A fitted model's guesses for known or invented materials (not first-principles results)

tetragonal HfPtAu [P4/nmm] by ML-r2SCAN -> Drude plasma frequency 4.51 eV
Zr/SiGe(100) Schottky contact by ML-r2SCAN -> interface energy E_int -1.88 J/m^2
Al2AsP [P-4m2], As and Al on each other's sites, charge: 0 by ML-r2SCAN+rVV10 -> formation energy of a pair of neighbouring anti-site defects 3.20 eV
YTaO4(010) with a Pb(001) overlayer by ML-r2SCAN+rVV10 (remark: this method failed a lab check) -> work of separation (WoS) 0.33 J/m^2
TaV2/Si(100) Schottky contact, with interfacial O by ML-r2SCAN -> interface energy E_int -0.58 J/m^2
(331)-oriented cubic Hf2OsPd surface [Fm-3m] by ML-r2SCAN -> surface energy γ 1.95 J/m^2
(100)-oriented orthorhombic Ca2InGaS5 surface [Cmc2_1], from the bulk band edges by ML-HSE06 -> valence band maximum below the vacuum level 6.26 eV
Cs2Na2CeO4 [C2/m] by ML-r2SCAN -> average electron effective mass 30 m0
P-6m2 WC(10-10) on P31c Ge3N4(10-10) by ML-r2SCAN+rVV10 (remark: this method failed a lab check) -> work of interfacial separation 2.15 J/m^2
Y2MgInGaTe3S2 [P-1] by ML-r2SCAN+rVV10, without spin-orbit coupling, averaged at 300 K, over all directions -> avg. mh* 0.46 m0
(10-1)-oriented monoclinic HfMoO5 surface [P2_1/c] by ML-RPBE -> RPBE ΔE_ads(*O) 2.92 eV
a-Si0.46Ta0.4Al0.14O1.13N0.67 by ML-HSE06 (remark: a learned potential made the glass) -> predicted band gap (tail states included) 3.36 eV